Estimated by a model fitted to DFT

Crystal; Method; Remark; Work of separation [J m-2]
cubic GeTe(110) covered by CdCN2(01-12); estimated r²SCAN+rVV10; -; 0.44
Ca(110) covered by RuAl(110); estimated r²SCAN+rVV10; -; 2.17
Ir(001) on top of LiYF4(101) (scheelite type); estimated r²SCAN+rVV10; this method failed a lab check: a work of adhesion's change between two substrates; 0.61
NaInS2(10-14) covered by GeSe(100); estimated r²SCAN+rVV10; -; 0.34
AlF3(01-12) covered by MoP2(010); estimated r²SCAN+rVV10; this method failed a lab check: work of separation; 0.67
PrScO3(100) covered by Ga2AsP(100) [zincblende (110)]; estimated r²SCAN+rVV10; -; 1.41
SrHCl(001) covered by FeP2(010); estimated r²SCAN+rVV10; -; 0.22
R-3m CuAlO2(01-12) on Pnma LaInO3(001); estimated r²SCAN+rVV10; -; 1.67
ZrSiO4(110) covered by MgTa2O6(100); estimated r²SCAN+rVV10; -; 2.32
Pt2Si(101) covered by FeNi3(100); estimated r²SCAN+rVV10; -; 3.37
Cmcm VB(010) on Cmce Ba2PdF6(100); estimated r²SCAN+rVV10; this method failed a lab check: work of separation; 1.75
NbRu(111) covered by NiSb(10-11); estimated r²SCAN+rVV10; -; 3.75
Lu2Si2O7(010) covered by NaF(100); estimated r²SCAN+rVV10; -; 0.98
YScO3(110) covered by Mg(10-10); estimated r²SCAN+rVV10; this method failed a lab check: work of separation; 1.22
TiNb3O6(10-11) covered by CuInS2(110); estimated r²SCAN+rVV10; -; 1.05
Co2B(101) covered by Ta5B6(010); estimated r²SCAN+rVV10; -; 5.43
LiCoO2(0001) covered by ScPO4(110); estimated r²SCAN+rVV10; -; 0.94
ThS2(100) covered by cubic TaN(100); estimated r²SCAN+rVV10; this method failed a lab check: work of separation; 1.37
Ir(111) on top of LaScO3(100) (orthorhombic perovskite type); estimated r²SCAN+rVV10; this method failed a lab check: a work of adhesion's change between two substrates; 1.62
I4/mmm ZrAl3(001) on Im-3m V(110); estimated r²SCAN+rVV10; -; 4.01
PdF4(100) covered by RuGe(100); estimated r²SCAN+rVV10; -; 3.2
KNdTe2(0001) covered by LuIr2(111); estimated r²SCAN+rVV10; this method failed a lab check: work of separation; 0.76
Fd-3m Pd13Te3(111) on Im-3m Nb(111); estimated r²SCAN+rVV10; -; 5.01
Ag3AsS3(11-20) covered by PdCoO2(01-12); estimated r²SCAN+rVV10; this method failed a lab check: work of separation; 1.16